melt-quenched amorphous Sn0.47Zn0.44Ge0.09O1.56 by ML-r2SCAN+rVV10 (remark: a learned potential made the glass) -> density 6.1 g/cm³
amorphous Sr55Si27Hf18 oxide by ML-r2SCAN+rVV10 (remark: a learned potential made the glass) -> density 4.9 g/cm³
melt-quenched amorphous Ge0.45As0.27Se0.28 by ML-r2SCAN+rVV10 (remark: a learned potential made the glass) -> density 4.9 g/cm³
amorphous Ni81Zr16Si3 by ML-r²SCAN (remark: a learned potential made the glass) -> density 8.5 g/cm³